These calculated values have been blurred a little, so none is exact.

Going by approximate hybrid DFT (HSE06), the pair binding energy (energy released on pairing) for neutral pair from neutral constituents for Ca on Hf's site next to Si on Hf's site in monoclinic HfO2 (P21/c) (remark: the host may rearrange around Ca_Hf–Si_Hf(0); the host may rearrange around Ca_Hf(0)) should be about 1.7 eV.
The approximate HSE06 + SOC number for the valence band step from In₀.₅Ga₀.₅As to In₀.₅₆₂₅Al₀.₄₃₇₅As₀.₁₈₇₅P₀.₈₁₂₅ of In0.5625Al0.4375As0.1875P0.8125/In0.5Ga0.5As on InP(001) is -0.5 eV.
Checked the approximate DFT (r2SCAN) GB segregation energy at the energetically preferred site for I in the Pt matrix (T = 450 K) and got about -1.3 eV.
We report the approximate DFT (r2SCAN) ΔE_seg (bulk Si → interface) for B incorporated on Ge or Si sites at the boundary between the Si₀.₇₅Ge₀.₂₅ layer and the underlying Si(001) (incorporated dose: 1.69x10^14 at/cm2) (remark: the alloy is an ordered stand-in) as about -0.16 eV.
With the approximate DFT (r2SCAN) functional, the GB segregation energy at the energetically preferred site for La in the Au matrix (T = 750 K) works out to -1.77 eV.
For the E_m (3D) for vacancy-assisted diffusion of substitutional nickel on calcium sites in calcium fluoride (Fm3̄m, cubic, fluorite-type, q = -2, unpaired electrons: 2), the approximate hybrid DFT (HSE06) value is about 1.7 eV.
For P_Ge-B_Si in zincblende Si₀.₅Ge₀.₅ (alloy with ordered site occupancy) (remark: B_Si–P_Ge(0) can rearrange into a lower defect; B_Si(-1) can rearrange into a lower defect), we find the approximate hybrid DFT (HSE06) pair binding energy (energy released on pairing) for neutral pair from neutral constituents to be 2.00 eV.
The approximate DFT (r2SCAN) result for the dopant energy at the interface relative to that in bulk In₀.₂₅Ga₀.₇₅N of the In₀.₂₅Ga₀.₇₅N/GaN(0001) heterojunction with an interfacial F interstitial (incorporated dose: 0.95x10^14 at/cm2) is 0.1 eV.
Next is a vacancy of O next to interstitial H in HfZrO4 (Pc, an ordered alloy) (remark: the atom fills the vacancy), where approximate hybrid DFT (HSE06) puts the metastable donor level (0/1+) above E_v at 4.6 eV.
The conduction band step from In₀.₅Al₀.₁₈₇₅Ga₀.₃₁₂₅As to Al₀.₁₂₅Ga₀.₈₇₅As₀.₆₈₇₅Sb₀.₃₁₂₅ obtained with approximate HSE06 + SOC for the interface of In₀.₅Al₀.₁₈₇₅Ga₀.₃₁₂₅As with Al₀.₁₂₅Ga₀.₈₇₅As₀.₆₈₇₅Sb₀.₃₁₂₅ grown on In₀.₅Ga₀.₅As(001) is about 0.15 eV.
[approximate r²SCAN+rVV10] The work of separation W_sep for a β-Mn-type Mo₃Al₂C(100)/tetragonal Mo₂N(001) junction is 4.6 J/m2.
Note on a film of Tl₃W on a-SiO₂ (remark: a learned potential made the glass; doubtful): hole Schottky barrier with approximate r²SCAN with HSE06 band edges is about 4.90 eV.
